Ag$_2$BeSiTeSe$_3$ [Pna2$_1$, no. 33]
functional: ML-r2SCAN+rVV10 and r2SCAN
electron-polaron binding energy E$_b$: 7 meV

FrMn$_4$AgPb$_4$Cl$_{18}$ [I4$_1$/a, no. 88], absolute temperature 300 K
functional: ML-r2SCAN+U+rVV10
percentage of the inverse lifetime of heat-carrying phonons due to four-phonon collisions: 16

MnHgIrO$_6$ [P$\bar{3}$1c, no. 163]
functional: ML-r2SCAN+U
magnetic moment per atom: 0.00 Bohr magnetons per atom

ScAl$_3$ (100) (Pm$\bar{3}$m) on a Ca$_2$SiO$_4$ (100) (Pnma) substrate
functional: ML-r2SCAN+rVV10
interface dipole (ID): 3.1 eV

Ni$_3$Te$_{18}$Pb$_2$Se$_3$ [P2$_1$/m, no. 11]
functional: ML-r2SCAN+rVV10
interband imaginary permittivity ε″ at 0.75 eV: 39

Sr2LaAlO [P4/mmm]
functional: ML-r2SCAN+rVV10
reflectivity (650 nm): 49 %

Cs$_2$VCd$_{10}$Te$_5$S$_8$ [P$\bar{1}$, no. 2]
functional: ML-r2SCAN+rVV10
E(next same-spin CB) − E(lowest CB): 0.2 eV

Na$_2$HfTeO$_6$ [R$\bar{3}$, no. 148]
functional: ML-r²SCAN
ab-plane hole mass: 3 mₑ

Si$_5$InMn$_4$ [P4/mmm, no. 123]
functional: ML-r²SCAN
interband imaginary permittivity ε″ at 1.25 eV: 25

Ti$_3$Al$_{11}$Ni$_4$Mo$_3$Ir$_3$ [Cmmm, no. 65]
functional: ML-r²SCAN
energy of cohesion: 5.3 eV atom⁻¹

MnZnGa [Pmmm, no. 47]
functional: ML-r²SCAN
spectral position of the reflectivity minimum: 511 nm

Fm-3m PtIn2(110) on P41212 TeO2(110), fit 2
functional: ML-r2SCAN+rVV10
interface dipole (ID): 0.4 eV

ordered CuTe$_{0.5}$S$_{0.5}$ [P$\bar{4}$m2, no. 115]
functional: ML-r2SCAN+rVV10
reflectivity (550 nm): 69 %

Ca$_5$Ga [P2/m, no. 10]
functional: ML-r²SCAN
R$_{min}$ at the reflectivity dip: 42 %

In$_3$RhS$_6$ [R3, no. 146]
functional: ML-r²SCAN
magnetic moment per atom: 0.00 Bohr magnetons per atom

ScAgSn(3 1 1) surface [F$\bar{4}$3m, no. 216], from the bulk band edges
functional: ML-r²SCAN
E$_{vac}$ − E$_{CBM}$: 3.9 eV